Machine-learning estimates (not first-principles results).

Task: estimate the ML-HSE06 hybrid DFT result for the point defect S_Ag in AgNa2PS4 (P21) (remark: further charges may be stable).
Answer: E(+/0) - E_VBM 0.67 eV

Task: estimate the ML-r2SCAN meta-GGA result for a crystalline IrW/a-ZrO2 gate stack, with 4.5 O/nm² at the interface (remark: a learned potential made the glass).
Answer: W_sep (unrelaxed) 3.18 J m-2

Task: estimate the ML-HSE06 hybrid DFT result for GeAs2PbO8 (F222).
Answer: high-frequency dielectric constant ε_∞ 3.50

Task: estimate the ML-r²SCAN+rVV10 with HSE06 band edges result for the platinum ditelluride/α-In2Se3 monolayer (tetrahedral indium down) junction (remark: this method failed a lab check).
Answer: Schottky barrier to the conduction band 0.39 eV

Q: What does ML-r²SCAN+rVV10 give for the Ca5SiHg2Ge2P6 (10-11) surface (R3)?
A: The γ_surf is 0.84 J m-2.

Q: What does ML-r²SCAN+rVV10 with HSE06 band edges give for a ruthenium(0001) (P63/mmc) contact on potassium tantalate (100) (Pm-3m) (remark: this method failed a lab check)?
A: The Schottky barrier to the conduction band is 0.11 eV.

Task: estimate the ML-HSE06 hybrid DFT result for a (011)-oriented surface of gallium vanadium oxide (GaVO4) (C2221) (from the bulk band edges).
Answer: E_vac − E_VBM 9.77 eV

Task: estimate the ML-r²SCAN+U result for Cu2KAsO4 (I-42d).
Answer: predicted energy band gap 1.24 eV

Q: What does ML-r2SCAN meta-GGA give for InZr4C2As (P-6m2)?
A: The bulk modulus B_0 is 141 GPa.

Task: estimate the ML-r2SCAN meta-GGA result for a (123)-oriented surface of Ca3Pd2Ga9 intermetallic (Immm).
Answer: γ_surf 0.99 J m-2

Q: What does ML-HSE06+SOC give for the interface of InxAl1−xAs (x = 0.5625) with HgxMg1−xSe (x = 0.125), strained to GaSb (001) (remark: this method failed a lab check)?
A: The CBO (second layer − the first layer) is 0.33 eV.

Task: estimate the ML-r²SCAN+rVV10 with HSE06 band edges result for the HfSiS/molybdenum diselenide monolayer junction (remark: this method failed a lab check).
Answer: Schottky barrier to the conduction band 0.98 eV

Task: estimate the ML-r²SCAN+rVV10 result for In(101) on MgSiN2(010) (β-NaFeO2 structure) (remark: this method failed a lab check).
Answer: interfacial work of separation 0.95 J m-2

Q: What does ML-r²SCAN+rVV10, from the Fermi surface give for SmNiZn2 intermetallic (Cmcm)?
A: The average unscreened plasma frequency is 4.17 eV.

Task: estimate the ML-r²SCAN with HSE06 band edges result for ScGe on O-terminated diamond(111) (remark: this method failed a lab check).
Answer: Schottky barrier to the conduction band 3.79 eV

Q: What does ML-r²SCAN with HSE06 band edges give for the point defect Zr_La in lanthanum oxide (La2O3) (Ia-3) (remark: further charges may be stable)?
A: The E(+/0) - E_VBM is 4.49 eV.